{"formula": "LaMgInSnGe", "sg": "R-3m, rhombohedral", "xc": "ML-hybrid DFT (HSE06)", "estimated band gap Eg [eV]": 0.00}
{"formula": "CaMn3Cr4O12", "sg": "Im-3, cubic", "xc": "ML-r2SCAN+U", "ωp [eV]": 1.13}
{"formula": "Al2CoH6", "sg": "I4/mmm, tetragonal", "xc": "ML-hybrid DFT (HSE06)", "estimated band gap Eg [eV]": 0.00}
{"formula": "CaSc4Ag5", "sg": "P4/mmm, tetragonal", "case": "(111) facet", "xc": "ML-DFT (r2SCAN)", "work function Φ [eV]": 3.27}
{"formula": "RaCeN2", "sg": "Cm, monoclinic", "case": "(001) facet", "xc": "ML-DFT (r2SCAN)", "valence band maximum below the vacuum level [eV]": 1.48}
{"formula": "Sn0.125Ge0.875/Al0.8125In0.1875P heterostructure, pseudomorphic on Ge(001)", "xc": "ML-HSE06+SOC", "remark": "this method failed a lab check", "VBM of Ge0.875Sn0.125 relative to In0.1875Al0.8125P [eV]": 1.63}
{"formula": "Sr/Si-doped TiO2 glass (13 cation % Sr and 7 cation % Si)", "xc": "an ML model of a learned potential", "volumetric mass density [g/cm³]": 4.27}
{"formula": "Nb", "sg": "Im-3m", "case": "dilute S solute", "xc": "ML-DFT (r2SCAN)", "solution energy referenced to the solute's elemental chemical potential [eV]": -0.95}
{"formula": "Mg2Zn3SeS4", "sg": "Cmc21, orthorhombic", "xc": "ML-DFT (r2SCAN)", "bulk modulus B0 [GPa]": 67}
{"formula": "cubic TmAu (100) grown on cubic ErAuSn (100)", "xc": "ML-r2SCAN+rVV10", "remark": "this method failed a lab check", "interfacial work of separation [J/m2]": 2.39}
{"formula": "Mg4Zr2O3N3", "sg": "P-3m1, trigonal", "xc": "ML-DFT (PBEsol)", "bulk modulus B0 [GPa]": 186}
{"formula": "Mg3Ta4O12F2", "sg": "R-3m, rhombohedral", "xc": "ML-DFT (r2SCAN)", "shear modulus [GPa]": 95}
{"formula": "Ga4Sn3PdAu13", "sg": "Pnma, orthorhombic", "xc": "ML-DFT (r2SCAN)", "formation energy from the elements [eV per atom]": -0.12}
{"formula": "ZnPtO3", "sg": "R-3c, rhombohedral", "case": "temperature: 300", "xc": "ML-DFT (r2SCAN)", "average lattice thermal conductivity κL at 300 K without isotope scattering (Boltzmann transport equation, r2SCAN) [W/m-K]": 12.5}
{"formula": "Nb4C2Pt", "sg": "Cmcm, orthorhombic", "case": "(023) facet", "xc": "ML-DFT (r2SCAN)", "work function Φ [eV]": 3.81}
{"formula": "Al4Ni3Sn4Rh2", "sg": "I4/mmm, tetragonal", "case": "(001) facet", "xc": "ML-RPBE", "RPBE adsorption energy of C [eV]": 4.23}